Surrogate-model predictions

θ-Al2O3, Re_Al bound to a nearest-neighbour Al vacancy [-4] | estimated r2SCAN | kinetic barrier to long-range diffusion 2.6 eV
m-ZrO2, substitutional Sc on the Zr site as a nearest neighbour of substitutional Ba on the Zr site | estimated HSE06 (remark: shallow levels aren't counted) | transition level for 0/-1 relative to the VBM 0.91 eV
polar orthorhombic HfO2, Te substituting for O adjacent to one Y atom in place of a host Hf atom | estimated HSE06 (remark: shallow levels aren't counted) | +1/-1 charge-state transition energy above the VBM 2.17 eV
cubic BN, first-neighbour pair formed by Ta substituting for B and the Si_N substitutional defect | surrogate HSE06 | energy lowering upon pairing, Si_N(+1) + Ta_B(+2) → Si_N–Ta_B(+3) -0.34 eV
3C-SiC, S-on-C substitution immediately neighbouring the Mg-on-C substitution | ML-HSE06 | binding energy for all-neutral constituents 3.23 eV
Hf0.5Zr0.5O2 in hafnia's polar orthorhombic form, with Hf and Zr in alternate (001) planes, B on Zr's site next to interstitial N | surrogate HSE06 (remark: shallow levels aren't counted) | transition level for +1/0 relative to the VBM 2.62 eV
anatase TiO2 in I41/amd, 1NN complex of the Nb-on-Ti substitution with the P-on-Ti substitution | ML-estimated HSE06 (remark: shallow levels aren't counted) | transition level above valence band (+2/0) 3.56 eV
zinc-blende InP, W_i with charge +2 | ML-estimated HSE06 | migration energy 1.35 eV
hafnon (HfSiO4), one H atom in an interstitial position directly beside the Ta-on-Hf substitution | ML-predicted HSE06 (remark: shallow levels aren't counted) | ε(-3/-4) referenced to the valence band edge 6.9 eV
rutile SnO2, selenium replacing an oxygen atom paired with the oxygen vacancy | surrogate HSE06 | pair binding energy at total charge +2 0.72 eV
silicon, F_Si substitutional defect and the Pd-on-Si substitution on neighbouring sites | ML-estimated HSE06 | fixed-charge binding energy for F_Si(+1) + Pd_Si(0) → F_Si–Pd_Si(+1) 2 eV
β-Si3N4, nearest-neighbor pair of Re at a Si site and B at a Si site | ML-HSE06 | binding energy for E_F pinned at the conduction band's bottom -0.94 eV